Surrogate-model predictions

zinc-blende CdTe (F-43m), C_Te-C_i pair | estimated HSE06 (remark: shallow levels aren't counted) | 0/-2 level relative to the VBM 1.4 eV
HfO2 (Pca21), nearest-neighbour configuration of a single Se atom replacing O and Ca on the Hf sublattice | estimated HSE06 | equilibrium binding energy at the host's own trapped hole's level 2.15 eV
bixbyite In2O3, Re_In substitutional defect immediately neighbouring Zn occupying one In site | ML-estimated HSE06 (remark: shallow levels aren't counted) | +2/+1 level, VBM-referenced 2.29 eV
α-Al2O3 (R-3c), one Fe atom in place of a host Al atom immediately neighbouring Ni at an interstitial site | ML-estimated HSE06 | complex binding energy with E_F at the conduction band's bottom 0.98 eV
4H-SiC, As_Si-Zn_C pair | ML-HSE06 | pair binding energy (As_Si(+1) + Zn_C(-1) → As_Si–Zn_C(0)) 1.28 eV
wurtzite AlN (P63mc), nearest-neighbour configuration of Li occupying one Al site and a vacancy on the Al sublattice | ML-predicted HSE06 | binding energy (positive if they attract) (Fermi level at the conduction band's bottom) -2.38 eV
rock-salt MgO, nearest-neighbor pair of substitutional strontium on the magnesium sublattice and carbon at an oxygen site | estimated HSE06 | defect-pair binding energy for C_O(+6) + Sr_Mg(0) → C_O–Sr_Mg(+6) 0.52 eV
zinc-blende BN, vacancy on the B sublattice with one F atom in place of a host N atom as its nearest neighbour | ML-predicted HSE06 (remark: shallow levels aren't counted) | distance of the 0/-1 level below the conduction band 2.57 eV
β-Ga2O3, Ti in place of one Ga atom beside Fe on the Ga site | ML-predicted HSE06 | fixed-charge binding energy (q = -1) 0.04 eV
diamond-cubic Ge (Fd-3m), C on Ge's site next to Ca on Ge's site | ML-predicted HSE06 (remark: shallow levels aren't counted) | ε(0/-2) − E_V 0.29 eV
rutile GeO2, Sn on Ge's site next to a vacancy of Ge | surrogate HSE06 (remark: shallow levels aren't counted) | thermodynamic +1/0 level above the valence band 0.24 eV
gallium mononitride (GaN), interstitial vanadium atom adjacent to yttrium substituting for gallium | estimated HSE | binding energy (positive if they attract) (Fermi level at the conduction band's bottom) 0.39 eV